Neural-network predictions for materials that may not exist (not first-principles results).

When the Co(0001)–V-terminated V$_3$Si(001) (A15 structure) interface is calculated with ML-r2SCAN+rVV10 (remark: this method failed a lab check), the work of adhesion (capped at twice the metal surface energy) is 4.29 J/m^2. We ran ML-r2SCAN+rVV10 on the Ni(001)–Re-terminated ReB$_2$(0001) (rhenium diboride structure) interface (remark: this method failed a lab check) and found that its work of adhesion (capped at twice the metal surface energy) is 5.3 J/m^2. When Al(111) on NiSi(111) (MnP structure) is calculated with ML-r2SCAN+rVV10 (remark: this method failed a lab check), the work of adhesion (capped at twice the metal surface energy) is 2.01 J/m^2. We ran ML-r2SCAN+rVV10 on Ce(111) on MoN(0001) (δ-MoN structure) (remark: this method failed a lab check) and found that its work of adhesion (capped at twice the metal surface energy) is 2.91 J/m^2. We ran ML-r2SCAN+rVV10 on Pd(111) on Si-ended Ti3SiC2(0001) (312 MAX structure) (remark: this method failed a lab check) and found that its work of adhesion (capped at twice the metal surface energy) is 3.89 J/m^2. When the Cd(0001)–Ni$_2$B(112) (CuAl2 structure) interface is calculated with ML-r2SCAN+rVV10 (remark: this method failed a lab check), the work of adhesion (capped at twice the metal surface energy) is 0.94 J/m^2. We ran ML-r2SCAN+rVV10 on AgMg(110) on LiTaO3(10−10) (lithium niobate structure) (remark: this method failed a lab check) and found that its work of adhesion (capped at twice the metal surface energy) is 1.08 J/m^2. We ran ML-r2SCAN+rVV10 on the Ta(110)–TiO2-terminated BaTiO$_3$(001) (cubic perovskite structure) interface (remark: this method failed a lab check) and found that its work of adhesion (capped at twice the metal surface energy) is 3.19 J/m^2.